Surrogate-model predictions for real and hypothetical materials (not simulated directly).

We ran ML-r2SCAN+rVV10 on La3VBi5 in P63/mcm and found that its ρ_0 × λ is 37 ×10⁻¹⁶ Ω m².

When MgBeH6Ru in P21 is calculated with ML-DFT (r2SCAN), the maximum harvesting FOM (e_31,f)²/(ε_0ε_r) is 1.0 GPa.

When LaSrCa6 in P-6m2 is calculated with ML-DFT (r2SCAN), the Fermi velocity v_F (rms) is 2.1 ×10⁵ m/s.

When LaNbO4 in C2/c is calculated with ML-r2SCAN shifted to the HSE06 gap with spin–orbit coupling, the optical absorption edge at 1 μm⁻¹ (direct transitions only) is 5.3 eV.